Machine-learning estimates, not calculations

We ran estimated HSE06 on Al at a Hf site next to a B_Hf substitution in monoclinic HfO2 (remark: shallow levels aren't counted) and found that its 0/-2 thermodynamic level below the CBM is 4.18 eV.

When the nearest-neighbour configuration of Be on the Si sublattice and a single Cu interstitial in 4H-SiC is calculated with ML-HSE06 (remark: shallow levels aren't counted), the thermodynamic 0/-1 level above the valence band is 0.54 eV.